Surrogate-model predictions

wurtzite GaN (P63mc), Mg substituting for Ga immediately neighbouring the Ni_i defect; estimated HSE06 (remark: shallow levels aren't counted); position of the 0/-1 level above the VBM: 2.46 eV
HfO2 (Pca21), complex of S occupying one O site and one W atom in place of a host Hf atom at nearest-neighbour separation; ML-predicted HSE06 (remark: shallow levels aren't counted); ε(+6/+4) − E_V: 1.05 eV
zinc-blende CdTe, Mn interstitial immediately neighbouring a single Ge atom replacing Cd; ML-predicted HSE06 (remark: shallow levels aren't counted); transition level above valence band (+1/0): 1.34 eV
quartz-type GeO2, interstitial nitrogen beside a sulfur atom occupying an oxygen site; ML-HSE06 (remark: shallow levels aren't counted); position of the +2/+1 level above the VBM: 1.56 eV
bulk hexagonal BN, Cu_i-F_i complex; ML-HSE06 (remark: shallow levels aren't counted); E(+1/0) − E_VBM: 1.69 eV
β-Ga2O3 (C2/m), Fe_Ga-Sc_Ga pair; ML-HSE06 (remark: shallow levels aren't counted); thermodynamic charge transition level (+1/0) from the valence band: 0.72 eV
β-Si3N4, extra, interstitial C atom beside Li at a Si site; estimated HSE06 (remark: shallow levels aren't counted); transition level above valence band (-1/-2): 3.25 eV
B1 MgO, complex of an interstitial Mg atom and substitutional Zr on the Mg site at nearest-neighbour separation; estimated HSE06 (remark: shallow levels aren't counted); transition level above valence band (+1/0): 5.81 eV